# A fitted model's guesses for real and hypothetical materials (not first-principles results)

When the NaH(100) [Fm3̄m]/ZnAl₂Te₄(100) [I4̄] heterojunction is calculated with ML-r2SCAN+rVV10 with HSE06 band edges, the valence band lineup (NaH measured from ZnAl₂Te₄) is 1.01 eV.